Task: estimate the ML-r2SCAN result for the (110) surface of Ag11Si6 [Amm2].
Answer: surface energy per unit area 0.73 J m-2